Estimates, from a fitted model

# ML-estimated in-plane lattice constant [angstroms]; ML-estimated total thermal conductivity [W/m·K]; ML-estimated volume per atom [Å³]; ML-estimated bulk modulus B [GPa]
BTlF6 (P41212, tetragonal): 5.899, 1.53, 13.8, 15.8
EuRuAl4Ge2 (P4/mmm): 4.492, 10.4, 19.0, 86
PrO4 (P4/mbm): 6.148, 2.77, 13.6, 73
YCd3N3 (P63/mmc, hexagonal): 3.933, 5.7, 15.1, 118
YMn5FeGe5.4Ga0.6 (P6/mmm, hexagonal): 5.103, 3.38, 14.9, 122
Li3CaMnP3 (R-3, rhombohedral): 5.515, 2.91, 17.1, 48.6
SrZr2H8Os (P42/mmc, tetragonal): 6.148, 10.6, 10.5, 75
Zr2AlPt4P4 (I-42m): 6.067, 4.37, 16.0, 181
Ti0.25Nb0.75H2 (I4/mmm): 4.353, 25.0, 7.8, 152
LuMgO3 (P63cm, hexagonal): 5.209, 7.2, 12.0, 159
Ba7TiB3BrO13 (P63mc): 10.39, 1.25, 17.1, 65
SmFe2Si2 (I4/mmm): 3.973, 12.4, 15.7, 121
TaSe4 (P4/mcc, tetragonal): 6.209, 5.7, 23, 52
SnCr2O4 (Fd-3m, cubic): 8.96, 4.19, 11.9, 139
BaGaBrO2 (P63/mmc, hexagonal): 5.190, 2.22, 21, 53
Tl2HfF6 (Fm-3m, cubic): 7.11, 0.98, 17.8, 23.8